Surrogate-model predictions

Task: estimate the surrogate r2SCAN+rVV10 result for hexagonal Cr₂AlC(101̄0)/hexagonal Hf(0001).
Answer: work of interfacial separation 3.3 J/m2

Q: What does surrogate r2SCAN+rVV10 give for cubic CoSi₂(110)/cubic RhSi(110)?
A: The work of interfacial separation is 3.1 J/m2.

Task: estimate the surrogate r2SCAN+rVV10 result for Ir(001) bonded to SiC(112̄0) (4H type) (remark: this method failed its lab check).
Answer: work of separation (WoS) 4.2 J/m2

Q: What does surrogate r2SCAN+rVV10 give for P6322 Ni3N(0001) on P63/mmc Hf(0001)?
A: The work of interfacial separation is 5.7 J/m2.

Task: estimate the surrogate r2SCAN+rVV10 result for Fd-3m Mg2GeO4(110) on P-4m2 InGaAs2(112) [zincblende (110)].
Answer: work of interfacial separation 1.7 J/m2

Task: estimate the surrogate r2SCAN+rVV10 result for cubic LuIr₂(110)/cubic C(100) (remark: this method failed a lab check: work of separation).
Answer: work of interfacial separation 4 J/m2

Q: What does surrogate r2SCAN+rVV10 give for P-3m1 PdTe2(0001) on Pnma SrGd2O4(100) (remark: this method failed a lab check: work of separation)?
A: The work of interfacial separation is 0.5 J/m2.

Task: estimate the surrogate r2SCAN+rVV10 result for monoclinic Pb₂O₃(101̄)/orthorhombic LaYO₃(100).
Answer: work of interfacial separation 1.9 J/m2

Q: What does surrogate r2SCAN+rVV10 give for cubic ScPt(110)/orthorhombic CsS(010) (remark: this method failed a lab check: work of separation)?
A: The work of interfacial separation is 1.2 J/m2.

Q: What does surrogate r2SCAN+rVV10 give for orthorhombic BaCl₂(001)/monoclinic PrNbO₄(221̄)?
A: The work of interfacial separation is 0.8 J/m2.

Task: estimate the surrogate r2SCAN+rVV10 result for tetragonal InPS₄(100)/monoclinic Ga₂O₃(100).
Answer: work of interfacial separation 0.2 J/m2

Task: estimate the surrogate r2SCAN+rVV10 result for orthorhombic BaCl₂(100)/cubic BAs(100).
Answer: work of interfacial separation 0.7 J/m2

Task: estimate the surrogate r2SCAN+rVV10 result for hexagonal MoN(112̄0)/rhombohedral MoS₂(0001) (remark: this method failed a lab check: work of separation).
Answer: work of interfacial separation 1.4 J/m2

Task: estimate the surrogate r2SCAN+rVV10 result for Cu3Au(111) on VSi-ended V3Si(001) (A15 structure) (remark: this method has passed no lab check, and failed one on pairs that react).
Answer: work of separation (WoS) 3.5 J/m2

Q: What does surrogate r2SCAN+rVV10 give for cubic HoTl(110)/tetragonal Zr₂Ni(101)?
A: The work of interfacial separation is 2.7 J/m2.

Q: What does surrogate r2SCAN+rVV10 give for cubic HoHg(111)/cubic Ir(111)?
A: The work of interfacial separation is 3.9 J/m2.